Q: What does ML-r2SCAN with HSE06 band edges give for interstitial O in Zn2V2O7 in C2/c (remark: further charges may be stable)?
A: The ε(+/0) − E$_{v}$ is 1.25 eV.

Task: estimate the ML-HSE06 hybrid DFT result for calcium metaborate (CaB$_{2}$O$_{4}$) in Pbcn, orthorhombic (remark: without LO-TO splitting).
Answer: highest-frequency Γ mode without LO–TO splitting 1604 1/cm